Crystal  Symmetry  Theory  Poisson coefficient
Zn₈AgIr₃Au₁₆ intermetallic  Cm  ML-r²SCAN  0.394
Be1 Cd1 Se1 Te1  I2₁2₁2₁  ML-r2SCAN+rVV10  0.302
Ba2PtGaN  P21/m  ML-r2SCAN+rVV10  0.353
NbCoAu  Cmcm  ML-r²SCAN  0.341